Estimated by a model fitted to DFT

I4/mmm BaO2(001) covered by R-3m SrUO4(01-12) by estimated r2SCAN+rVV10 => work of separation 0.49 J/m²
CuZn(110)/C-terminated Ti3AlC(001) interface by estimated r2SCAN+rVV10 (remark: this method has passed no lab check, and failed one on pairs that react) => work of separation 2.57 J/m²
R-3c CaCO3(0001) covered by Fm-3m Ni(111) by estimated r2SCAN+rVV10 (remark: this method failed a lab check: work of separation) => work of separation 0.84 J/m²
Fm-3m Ca(100) covered by P4/mmm Sr2Nb5O9(001) by estimated r2SCAN+rVV10 => work of separation 1.59 J/m²
P4_2/nmc HgI2(001) covered by Pm-3m TbZn(111) by estimated r2SCAN+rVV10 (remark: this method failed a lab check: work of separation) => work of separation 2.58 J/m²
R3m GeTe(11-20) covered by Fm-3m NiO(100) by estimated r2SCAN+rVV10 => work of separation 0.82 J/m²
C2/m MgV2O6(10-1) covered by P6/mmm SrPd5(10-10) by estimated r2SCAN+rVV10 (remark: this method failed a lab check: work of separation) => work of separation 1.29 J/m²
R-3m CsICl2(01-12) covered by Pm-3m MgAu(110) by estimated r2SCAN+rVV10 (remark: this method failed a lab check: work of separation) => work of separation 1.05 J/m²
I4_1/amd TiO2(112) covered by F-43m AgI(110) by estimated r2SCAN+rVV10 => work of separation 0.27 J/m²
I4/mcm Mo2B(101) covered by Imma BaAg2(011) by estimated r2SCAN+rVV10 => work of separation 1.93 J/m²
P-3m1 AgScSe2(10-14) covered by Cmcm ZrGe2(001) by estimated r2SCAN+rVV10 (remark: this method failed a lab check: work of separation) => work of separation 1.4 J/m²
Pnnm CrB4(001) on Fm-3m Pd(100) by estimated r2SCAN+rVV10 => work of separation 4.52 J/m²
Cmc2_1 Rb2S3(010) covered by Pm-3n Nb3Sn(100) by estimated r2SCAN+rVV10 (remark: this method failed a lab check: work of separation) => work of separation 2.86 J/m²
Fm-3m Co2MnAl(110) covered by Pm-3m TbZn(100) by estimated r2SCAN+rVV10 => work of separation 3.32 J/m²
RuAl(110) on Ti-ended Ti2SC(0001) (211 MAX structure) by estimated r2SCAN+rVV10 (remark: this method has passed no lab check, and failed one on pairs that react) => work of separation 4.8 J/m²
Fm-3m SrTe(100) covered by P4_2/mnm MoO2(001) by estimated r2SCAN+rVV10 (remark: this method failed a lab check: work of separation) => work of separation 1.23 J/m²
I4/mmm Ca4P2O(110) covered by P6/mmm YCu5(10-10) by estimated r2SCAN+rVV10 (remark: this method failed a lab check: work of separation) => work of separation 1.36 J/m²
P6/mmm SrPd5(10-10) covered by P6_3/mmc Co(10-10) by estimated r2SCAN+rVV10 => work of separation 3.03 J/m²
I-42d CdSnP2(100) covered by F-43m BeTe(110) by estimated r2SCAN+rVV10 => work of separation 0.52 J/m²
Au(111)/Ti2N(110) interface by estimated r2SCAN+rVV10 (remark: this method has passed no lab check, and failed one on pairs that react) => work of separation 3.34 J/m²
P63/mmc Tl(0001) on P63mc PbI2(0001) by estimated r2SCAN+rVV10 (remark: this method failed a lab check: work of separation) => work of separation 0.29 J/m²
P6_3/mmc Co(10-10) covered by P6/mmm YbSi2(11-20) by estimated r2SCAN+rVV10 => work of separation 3.1 J/m²
Fm-3m Cu(110) covered by Pnma PdSi(111) by estimated r2SCAN+rVV10 => work of separation 2.87 J/m²
P4/mmm FePt(001) covered by Pm-3m ZrIr3(111) by estimated r2SCAN+rVV10 => work of separation 4.85 J/m²